Surrogate-model predictions

Crystal & Method & Remark & Result \\
\hline
Hf₃AlN(001) (Cmcm) deposited on lead chloride (100) (Pnma) & ML-estimated r2SCAN+rVV10 & this method failed a lab check: work of separation & interface separation energy 1.56 J m-2 \\
palladium monosilicide (101) (Pnma) deposited on SrMg₂Sb₂(0001) (P-3m1) & ML-estimated r2SCAN+rVV10 & this method failed a lab check: work of separation & interface separation energy 1.47 J m-2 \\
CuAu₃(111) (Pm-3m) deposited on SrCu₂O₂(100) (I4₁/amd) & ML-estimated r2SCAN+rVV10 & this method failed a lab check: work of separation & interface separation energy 1.33 J m-2 \\
scandium monoselenide (100) (Fm-3m) deposited on trimolybdenum silicide (100) (Pm-3n) & ML-estimated r2SCAN+rVV10 & - & interface separation energy 2.07 J m-2 \\
ruthenium(10-11) (P6₃/mmc) deposited on pentatungsten trisilicide (101) (I4/mcm) & ML-estimated r2SCAN+rVV10 & - & interface separation energy 5.37 J m-2 \\
niobium arsenide (001) (I4₁md) deposited on antimony(01-15) (R-3m) & ML-estimated r2SCAN+rVV10 & - & interface separation energy 2.98 J m-2 \\
Hf₃Si₂(111) (P4/mbm) deposited on cobalt(100) (Fm-3m) & ML-estimated r2SCAN+rVV10 & - & interface separation energy 4.08 J m-2 \\
CoPt(001) (P4/mmm) deposited on gallium oxide (100) (C2/m) & ML-estimated r2SCAN+rVV10 & this method failed a lab check: work of separation & interface separation energy 1.06 J m-2 \\
niobium arsenide (103) (I4₁md) deposited on lithium(110) (Im-3m) & ML-estimated r2SCAN+rVV10 & - & interface separation energy 2.05 J m-2 \\
ditungsten carbide (101) (Pbcn) deposited on Hf₂N₂S(0001) (P-3m1) & ML-estimated r2SCAN+rVV10 & this method failed a lab check: work of separation & interface separation energy 3.12 J m-2 \\
indium phosphide (110) (F-43m) deposited on rhodium(III) sulfide (001) (Pbcn) & ML-estimated r2SCAN+rVV10 & - & interface separation energy 1.51 J m-2 \\
P63/mmc Ti3AlC2(0001) on Pm-3m PrMg(100) & ML-estimated r2SCAN+rVV10 & - & interface separation energy 2.4 J m-2 \\
thallium indium disulfide (0001) (P6₃/mmc) deposited on yttrium disilicate (110) (C2/m) & ML-estimated r2SCAN+rVV10 & - & interface separation energy 0.28 J m-2 \\
Al(001) on TiO2-ended BaTiO3(001) (cubic perovskite structure) & ML-estimated r2SCAN+rVV10 & this method failed a lab check: a work of adhesion's change between two substrates & work of interfacial separation per unit area 1.43 J m-2 \\
LaRu₂(111) (Fd-3m) deposited on YMg(110) (Pm-3m) & ML-estimated r2SCAN+rVV10 & - & interface separation energy 2.14 J m-2 \\
gold(111) (Fm-3m) deposited on scandium diboride (0001) (P6/mmm) & ML-estimated r2SCAN+rVV10 & - & interface separation energy 3.46 J m-2 \\
P6222 NbSi2(10-10) on P63/mmc Nb2GaC(0001) & ML-estimated r2SCAN+rVV10 & - & interface separation energy 4.34 J m-2 \\
lithium(110) bonded to barium oxide (110) & ML-estimated r2SCAN+rVV10 & this method failed a lab check: a work of adhesion's change between two substrates & work of interfacial separation per unit area 1.22 J m-2 \\
zirconium silicon selenide (001) (P4/nmm) deposited on platinum(100) (Fm-3m) & ML-estimated r2SCAN+rVV10 & - & interface separation energy 1.6 J m-2 \\
R3m MoS2(0001) on I4/mmm PbF4(001) & ML-estimated r2SCAN+rVV10 & - & interface separation energy 0.29 J m-2 \\
MgCu₂(100) (Fd-3m) deposited on Sb₂TeSe₂(0001) (R3m) & ML-estimated r2SCAN+rVV10 & this method failed a lab check: work of separation & interface separation energy 1.45 J m-2 \\
osmium(10-10) (P6₃/mmc) deposited on RbHoO₂(10-11) (R-3m) & ML-estimated r2SCAN+rVV10 & this method failed a lab check: work of separation & interface separation energy 0.84 J m-2 \\
magnesium antimonide (10-11) (P-3m1) deposited on boron phosphide (110) (F-43m) & ML-estimated r2SCAN+rVV10 & - & interface separation energy 0.68 J m-2 \\
niobium monoxide (100) (Pm-3m) deposited on ZrIr₃(100) (Pm-3m) & ML-estimated r2SCAN+rVV10 & - & interface separation energy 5.5 J m-2 \\
Fm-3m SrCl2(110) on P3121 AlPO4(10-10) & ML-estimated r2SCAN+rVV10 & - & interface separation energy 0.79 J m-2 \\
Pbam Pb3O4(100) on Pnma Ca3AsN(100) & ML-estimated r2SCAN+rVV10 & - & interface separation energy 1.53 J m-2 \\
titanium trialuminide (001) (I4/mmm) deposited on copper(111) (Fm-3m) & ML-estimated r2SCAN+rVV10 & - & interface separation energy 3.45 J m-2 \\
BiGaO₃(001) (Pcca) deposited on gallium phosphide (110) (F-43m) & ML-estimated r2SCAN+rVV10 & - & interface separation energy 1.11 J m-2 \\
indium tantalate (010) (P2/c) deposited on Ba₂OTe(001) (P4/nmm) & ML-estimated r2SCAN+rVV10 & - & interface separation energy 1.24 J m-2 \\
Pt₃Sn(111) bonded to N-terminated molybdenum mononitride (11−20) & ML-estimated r2SCAN+rVV10 & this method has passed no lab check, and failed one on pairs that react & work of interfacial separation per unit area 1.36 J m-2 \\
P-31m Ta2N(10-10) on Pnnm Pd2B(010) & ML-estimated r2SCAN+rVV10 & - & interface separation energy 3.19 J m-2 \\
gallium arsenide (100) (F-43m) deposited on zinc tin phosphide (100) (I-42d) & ML-estimated r2SCAN+rVV10 & - & interface separation energy 1.68 J m-2 \\